Surrogate-model predictions for real and hypothetical materials:

PrAg2Si2 (I4/mmm) / ML-r²SCAN / shear modulus 61 GPa
CaZnS2 (Cmc21) / ML-r²SCAN / shear modulus 27 GPa
AgO(PO4) (Pnma) / ML-r2SCAN+U / shear modulus 18 GPa
magnesium orthostannate (Fd-3m) / ML-r2SCAN+U / shear modulus 74 GPa
LaRhGeN (P4/nmm) / ML-r²SCAN / shear modulus 65 GPa
NaAl3P2S2 (I-4m2) / ML-r2SCAN+rVV10 / shear modulus 28 GPa
BiTlS2 (Cmcm) / ML-r2SCAN+rVV10 / shear modulus 16 GPa
Pb4SCl6 (Cm) / ML-r2SCAN+rVV10 / shear modulus 12 GPa
Co7Ni2Sb2SeO17 (Pna21) / ML-r2SCAN+U / shear modulus 67 GPa
Au8In2As (P4/mmm) / ML-r²SCAN / shear modulus 15 GPa
YCo2In (Fm-3m) / ML-r²SCAN / shear modulus 55 GPa
V12AuSi3 (Pmmm) / ML-r²SCAN / shear modulus 93 GPa
K3LiMg4Cl12 (C2/m) / ML-r²SCAN / shear modulus 14 GPa
NaY4GaPb2N2 (P6_3/mmc) / ML-r²SCAN / shear modulus 45 GPa
Ca2Hf3S8 (C2/m) / ML-r2SCAN+rVV10 / shear modulus 24 GPa
Er2Pd3Rh6CS13 (Fd-3m) / ML-r2SCAN+rVV10 / shear modulus 42 GPa